Estimates, from a fitted model

For each compound: ML-estimated Debye temperature [K]; ML-estimated volume per atom [Å³]
CLi2Pt6 228 13.8
ZnNi0.6Pt2.4N 224 12.8
YbAgPt4 242 17.2
AuCeSi3 329 18.9
Nb0.87Mo0.13 277 17.7
CdAgAs 197 21
Hf0.92Ti0.08N0.94 (#225) 446 11.5
GdGe2Ni (#63) 315 17.7
As4Fe3Na11Sb3Ti 230 24
ZrRuGe 402 16.4
Sb0.01Sn0.99 198 28
SmNi2B2C 465 11.1
BCe3Si6 366 19.0
Ca3CsO6Te 402 15.2
Bi2Sc3Te 231 26
KLiMnSi4O10 472 13.4